Estimates for ideal, clean interfaces

Hf$_{3}$Te$_{2}$(001) (I4/mmm) on top of Ba$_{3}$TiS$_{5}$(001) (I4/mcm); surrogate r2SCAN+rVV10 (remark: this method failed a lab check: work of separation); work of separation (WoS): 0.45 J m-2
MoP(0001) (P$\bar{6}$m2) on top of ThOS(001) (P4/nmm); surrogate r2SCAN+rVV10 (remark: this method failed a lab check: work of separation); work of separation (WoS): 2.6 J m-2
TiTc(110) (Pm$\bar{3}$m) on top of Ca$_{2}$Si(011) (Pnma); surrogate r2SCAN+rVV10 (remark: this method failed a lab check: work of separation); work of separation (WoS): 2.12 J m-2
Pm-3m HoTl(110) on P21/c Pd7Se2(001); surrogate r2SCAN+rVV10; work of separation (WoS): 3.16 J m-2
CdCl$_{2}$(0001) (R$\bar{3}$m) on top of BiO$_{2}$(111) (C2/c); surrogate r2SCAN+rVV10; work of separation (WoS): 0.28 J m-2
HfGe$_{2}$(010) (Cmcm) on top of Cr$_{2}$AlC(0001) (P6$_{3}$/mmc); surrogate r2SCAN+rVV10; work of separation (WoS): 4.25 J m-2
HgF$_{2}$(100) (Fm$\bar{3}$m) on top of KZnF$_{3}$(100) (Pm$\bar{3}$m); surrogate r2SCAN+rVV10; work of separation (WoS): 0.97 J m-2
Cu$_{3}$VSe$_{4}$(110) (P$\bar{4}$3m) on top of Si$_{3}$N$_{4}$(10$\bar{1}$0) (P31c); surrogate r2SCAN+rVV10; work of separation (WoS): 1.4 J m-2